## Al2InSb4Au2 (R3)
ML-r2SCANh results
formation energy: -0.17 eV/atom

## Ag2AuTaSe4 (P-42m)
ML-r2SCAN+rVV10 results
formation energy: -0.39 eV/atom

## CaMgCu3Pd (P-6m2)
ML-DFT (r2SCAN) results
formation energy: -0.26 eV/atom

## AuGaTe2 (I-42d)
ML-r2SCAN+rVV10 results
formation energy: -0.22 eV/atom